compound	symmetry	theory	static relative permittivity
Na6Mg6V3Ni5O24	I-42m	ML-r2SCAN+U and HSE06	10